Within ML-r²SCAN+D3, non-crystalline Se-Sb (28 at.% Sb, balance Se) (remark: a learned potential made the glass) is found to have a formation energy of -0.08 eV/atom.
non-crystalline magnesium silicon yttrium oxide (Mg0.55Si0.28Y0.17O1.365) was studied in ML-DFT-r2SCAN (remark: a learned potential made the glass), where its formation energy equals -3.09 eV/atom.
Within ML-DFT-r2SCAN, amorphous Si57Al20Sc16La7 oxynitride with 8% N (remark: a learned potential made the glass) is found to have a formation energy of -2.96 eV/atom.
Within ML-r²SCAN+D3, amorphous Si16Se65S19 (remark: a learned potential made the glass) is found to have a formation energy of -0.17 eV/atom.
Within ML-r²SCAN+D3, non-crystalline Te-Se-Ir-Ge (20 at.% Se, 18 at.% Ir and 17 at.% Ge, balance Te) (remark: a learned potential made the glass) is found to have a formation energy of -0.32 eV/atom.
Within ML-DFT-r2SCAN, amorphous As74Sc26 oxide (remark: a learned potential made the glass) is found to have a formation energy of -2.26 eV/atom.
non-crystalline Si21.6Mg13.3Y5Ti1.7O40.3N18.1 was studied in ML-DFT-r2SCAN (remark: a learned potential made the glass), where its formation energy equals -2.44 eV/atom.
non-crystalline silicon scandium aluminum oxide (Si0.52Sc0.27Al0.21O1.76) was studied in ML-DFT-r2SCAN (remark: a learned potential made the glass), where its formation energy equals -3.14 eV/atom.
Within ML-r²SCAN+D3, non-crystalline S-Ga-Si (23 at.% Ga and 10 at.% Si, balance S) (remark: a learned potential made the glass) is found to have a formation energy of -0.56 eV/atom.
Within ML-DFT-r2SCAN, non-crystalline silicon aluminum scandium oxide (Si0.64Al0.26Sc0.1O1.82) (remark: a learned potential made the glass) is found to have a formation energy of -3.02 eV/atom.
non-crystalline Si32.3La1.4Al1O59.4N5.9 was studied in ML-DFT-r2SCAN (remark: a learned potential made the glass), where its formation energy equals -2.74 eV/atom.
Within ML-DFT-r2SCAN, non-crystalline Si-Mg-O (cation ratio Si:Mg = 88:12) (remark: a learned potential made the glass) is found to have a formation energy of -2.91 eV/atom.
Within ML-r²SCAN+D3, amorphous Ga17Al9Se74 (remark: a learned potential made the glass) is found to have a formation energy of -0.35 eV/atom.
Within ML-r²SCAN+D3, amorphous Ge8Ga4Se67S21 (remark: a learned potential made the glass) is found to have a formation energy of -0.03 eV/atom.
amorphous S67Si13Se20 was studied in ML-r²SCAN+D3 (remark: a learned potential made the glass), where its formation energy equals -0.18 eV/atom.
Within ML-DFT-r2SCAN, amorphous Sb71Al26Sc3 oxynitride with 35% N (remark: a learned potential made the glass) is found to have a formation energy of -1.47 eV/atom.
non-crystalline Si28.2Al8O54.9N8.9 was studied in ML-DFT-r2SCAN (remark: a learned potential made the glass), where its formation energy equals -2.63 eV/atom.
amorphous Ga22As25Se32S21 was studied in ML-r²SCAN+D3 (remark: a learned potential made the glass), where its formation energy equals -0.33 eV/atom.
Within ML-r²SCAN+D3, non-crystalline Se-Te-Si-Ga (19 at.% Te, 10 at.% Si and 6 at.% Ga, balance Se) (remark: a learned potential made the glass) is found to have a formation energy of -0.15 eV/atom.
Within ML-DFT-r2SCAN, non-crystalline lanthanum silicon strontium oxide (La0.5Si0.37Sr0.13O1.62) (remark: a learned potential made the glass) is found to have a formation energy of -3.42 eV/atom.
Within ML-r²SCAN+D3, non-crystalline Te-Sb-Ge-As (19 at.% Sb, 16 at.% Ge and 7 at.% As, balance Te) (remark: a learned potential made the glass) is found to have a formation energy of 0.03 eV/atom.
non-crystalline Te-Se-P-Si (18 at.% Se, 17 at.% P and 13 at.% Si, balance Te) was studied in ML-r²SCAN+D3 (remark: a learned potential made the glass), where its formation energy equals -0.02 eV/atom.
non-crystalline Te-Se-As (16 at.% Se and 14 at.% As, balance Te) was studied in ML-r²SCAN+D3 (remark: a learned potential made the glass), where its formation energy equals 0.10 eV/atom.
Within ML-DFT-r2SCAN, non-crystalline yttrium scandium silicon aluminum oxide (Y0.37Sc0.29Si0.22Al0.12O1.61) (remark: a learned potential made the glass) is found to have a formation energy of -3.47 eV/atom.
Within ML-DFT-r2SCAN, non-crystalline silicon aluminum lanthanum magnesium oxide (Si0.75Al0.09La0.09Mg0.07O1.84) (remark: a learned potential made the glass) is found to have a formation energy of -3.01 eV/atom.
amorphous Si61Mg39 oxynitride with 13% N was studied in ML-DFT-r2SCAN (remark: a learned potential made the glass), where its formation energy equals -2.65 eV/atom.
Within ML-DFT-r2SCAN, non-crystalline silicon aluminum strontium oxide (Si0.66Al0.24Sr0.1O1.78) (remark: a learned potential made the glass) is found to have a formation energy of -3.02 eV/atom.
non-crystalline Ge-Te-Si-Se (31 at.% Te, 23 at.% Si and 8 at.% Se, balance Ge) was studied in ML-r²SCAN+D3 (remark: a learned potential made the glass), where its formation energy equals 0.04 eV/atom.
Within ML-r²SCAN+D3, amorphous As22Ga5S4Se69 (remark: a learned potential made the glass) is found to have a formation energy of -0.05 eV/atom.
Within ML-DFT-r2SCAN, amorphous Ge76Mg24 oxynitride with 9% N (remark: a learned potential made the glass) is found to have a formation energy of -2.12 eV/atom.
non-crystalline Te-S-Si (19 at.% S and 16 at.% Si, balance Te) was studied in ML-r²SCAN+D3 (remark: a learned potential made the glass), where its formation energy equals -0.11 eV/atom.
Within ML-DFT-r2SCAN, amorphous Ge60Mg34Sr6 oxide (remark: a learned potential made the glass) is found to have a formation energy of -2.41 eV/atom.